# Neural-network predictions for possibly hypothetical materials (not calculations)

- tetragonal BHf24N7Zr32(110) (P4/mmm, No. 123): ML-RPBE COOH adsorption energy (RPBE) -2.67 eV
- KSrNb2O6 (P4/mmm): ML-r²SCAN+rVV10 formation energy per atom -3.07 eV/atom
- SrB2Se4 (Cc), interstitial Se: ML-HSE06 (remark: further charges may be stable) (-/0) thermodynamic transition level above the valence band edge 2.07 eV
- Sc2Zn8Ga (C2): ML-r²SCAN bulk modulus B0 89 GPa
- ZrC(100)/single-layer BiOBr junction: ML-r²SCAN+rVV10 work of adhesion W_adh for rigid separation 0.38 J/m^2
- Zn3BeO4 (Pmn21), (110) surface, from the bulk band edges: ML-r²SCAN VBM depth below vacuum 6.40 eV
- hexagonal Al (P6_3/mmc, No. 194), single vanadium impurity atom: ML-r²SCAN dissolution energy from the elemental solute -0.62 eV
- Zn3V on amorphous ZrO2: ML-r²SCAN (remark: a learned potential made the glass) work of adhesion Wad for rigid separation 1.12 J/m^2